Estimated by a model fitted to DFT

ML-estimated r²SCAN+rVV10 run on R-3m TlBiS2(01-12) on Pnnm FeP2(101) finished: work of separation = 1.18 J/m²